Machine-learning estimates, not calculations

We ran ML-predicted hybrid DFT (HSE06) on a pair made of a Cd substitutional on Hf and a Nb substitutional on Hf (Cd_Hf–Nb_Hf) in ferroelectric orthorhombic hafnium oxide (remark: shallow levels aren't counted) and found that its charge-state transition level (-2/-3) referenced to the VBM is 4.87 eV.